Estimated by a model fitted to DFT

cubic TiC(100)/cubic RbCl(100) stack / surrogate r2SCAN+rVV10 (remark: this method failed a lab check: work of separation) / work of separation W_sep 0.24 J m-2
hexagonal TiB2(0001)/tetragonal ZrAl3(101) stack / surrogate r2SCAN+rVV10 / work of separation W_sep 4.59 J m-2
P63/mcm Nb5N6(10-10) on Pm-3m K3AuO(100) / surrogate r2SCAN+rVV10 (remark: this method failed a lab check: work of separation) / work of separation W_sep 1.96 J m-2
hexagonal BaAg5(10-10)/tetragonal K2UO4(001) stack / surrogate r2SCAN+rVV10 (remark: this method failed a lab check: work of separation) / work of separation W_sep 0.51 J m-2
Fm-3m Cu(111) on P4/mcc TaTe4(110) / surrogate r2SCAN+rVV10 / work of separation W_sep 1.1 J m-2
cubic PdGa(100)/cubic Nb3Ge(100) stack / surrogate r2SCAN+rVV10 / work of separation W_sep 3.63 J m-2
orthorhombic CrB4(001)/cubic Ag(110) stack / surrogate r2SCAN+rVV10 / work of separation W_sep 2.19 J m-2
Cr(110) on top of Ta-terminated TaB2(0001) / surrogate r2SCAN+rVV10 (remark: this method has passed no lab check, and failed one on pairs that react) / work of separation W_sep 5.01 J m-2
P63/mmc WS2(0001) on P-3m1 Hf2N2S(01-11) / surrogate r2SCAN+rVV10 / work of separation W_sep 0.35 J m-2
Pm-3m CoGa(110) on Pnma Pt3Ge2(100) / surrogate r2SCAN+rVV10 / work of separation W_sep 2.98 J m-2
trigonal Er2O2Se(01-11)/tetragonal AgLaOS(001) stack / surrogate r2SCAN+rVV10 / work of separation W_sep 0.81 J m-2
cubic HoN(100)/orthorhombic Ba2ZnBi2(011) stack / surrogate r2SCAN+rVV10 / work of separation W_sep 0.71 J m-2
Fm-3m Pt(100) on R-3m RbLaO2(10-14) / surrogate r2SCAN+rVV10 (remark: this method failed a lab check: work of separation) / work of separation W_sep 1.17 J m-2
Imm2 Cu2GeTe3(121) on Fm-3m Li2Se(110) / surrogate r2SCAN+rVV10 (remark: this method failed a lab check: work of separation) / work of separation W_sep 0.4 J m-2
tetragonal MoO2(100)/cubic GaAs(110) stack / surrogate r2SCAN+rVV10 (remark: this method failed a lab check: work of separation) / work of separation W_sep 0.57 J m-2
cubic YNi2(100)/HfO2(001) (Pbca) stack / surrogate r2SCAN+rVV10 (remark: this method failed a lab check: work of separation) / work of separation W_sep 2.43 J m-2
orthorhombic IrGe(001)/cubic Cu(110) stack / surrogate r2SCAN+rVV10 / work of separation W_sep 2.88 J m-2
cubic HoRh(100)/tetragonal W5Si3(110) stack / surrogate r2SCAN+rVV10 / work of separation W_sep 4.58 J m-2
SiC(110) (F-43m)/orthorhombic Ag3PSe4(010) stack / surrogate r2SCAN+rVV10 / work of separation W_sep 1.25 J m-2
tetragonal Li2CN2(101)/rhombohedral RhF3(01-12) stack / surrogate r2SCAN+rVV10 / work of separation W_sep 1.37 J m-2
C2/m Nb6C5(021) on Fd-3m HfW2(111) / surrogate r2SCAN+rVV10 / work of separation W_sep 4.76 J m-2
HfO2(100) (Pca2_1)/monoclinic Cu2GeS3(010) stack / surrogate r2SCAN+rVV10 / work of separation W_sep 0.85 J m-2
hexagonal AuSn(0001)/monoclinic YTaO4(010) stack / surrogate r2SCAN+rVV10 (remark: this method failed a lab check: work of separation) / work of separation W_sep 0.4 J m-2
cubic Si(100)/cubic AlAs(110) stack / surrogate r2SCAN+rVV10 / work of separation W_sep 1.57 J m-2
cubic YIr2(111)/hexagonal Zr3Al3C5(0001) stack / surrogate r2SCAN+rVV10 / work of separation W_sep 3.07 J m-2
cubic MgAu(110)/trigonal HfTe2(0001) stack / surrogate r2SCAN+rVV10 / work of separation W_sep 0.68 J m-2
Ce(001) on top of CaSnO3(001) / surrogate r2SCAN+rVV10 (remark: this method failed a lab check: a work of adhesion's change between two substrates) / work of separation W_sep 3.62 J m-2
cubic Al(100)/orthorhombic OsSb2(010) stack / surrogate r2SCAN+rVV10 (remark: this method failed a lab check: work of separation) / work of separation W_sep 1.81 J m-2
Ni(111) on top of TiB(101) / surrogate r2SCAN+rVV10 (remark: this method has passed no lab check, and failed one on pairs that react) / work of separation W_sep 4.03 J m-2
Pm-3m LuPd(100) on P6/mmm LaGa2(10-12) / surrogate r2SCAN+rVV10 / work of separation W_sep 2.25 J m-2
cubic AuZn(100)/hexagonal Ti2GaC(0001) stack / surrogate r2SCAN+rVV10 / work of separation W_sep 3.68 J m-2
cubic Mo3Ge(111)/cubic AgBr(111) stack / surrogate r2SCAN+rVV10 (remark: this method failed a lab check: work of separation) / work of separation W_sep 2.31 J m-2